Wherever a method is named below, the value is a machine-learned estimate of what it would give, not a calculation or measurement. Some random noise has been added.

For the E$_{bind}$ (neutral pair from neutral constituents, positive = bound) of N on O's site next to interstitial W in tetragonal SrTiO3 (I4/mcm), surrogate HSE06 hybrid DFT yields 3.25 eV.
When a vacancy of Zn next to Si on In's site in InGaZnO4 (P2/m, an ordered alloy) is treated with surrogate HSE06 hybrid DFT, the association energy (positive means attraction) for neutral pair from neutral constituents is about 3.2 eV.
When a defect pair in monolayer WSe<sub>2</sub> with chromium at a site normally held by W next to an extra cobalt atom on the monolayer is treated with surrogate HSE06 hybrid DFT, the pair stabilization energy (energy saved by combining two neutral defects into a neutral complex) is about 2.63 eV.
For the H(i)-O(N) complex in alpha-gallium mononitride, we find the surrogate HSE06 hybrid DFT pairing energy (isolated defects minus complex) for neutral pair from neutral constituents to be about 1.4 eV.
The surrogate HSE06 hybrid DFT result for the binding energy E_b (neutral pair from neutral constituents, positive = bound) of a pair made of a Fe interstitial defect and an Al interstitial defect (Fe_i–Al_i) in β-silicon nitride is 1.7 eV.
Question: For N in an interstitial position next to O in an interstitial position (N_i–O_i) in ZB indium monophosphide, what is the binding energy (positive if they attract) (between neutral defects) in surrogate HSE06 hybrid DFT? Answer: about 2.2 eV.
Next is a Te–Au defect pair (Te_Se–Au_i) in ZnSe, where surrogate HSE06 hybrid DFT puts the binding energy (positive if bound) for neutral defects at 0.3 eV.
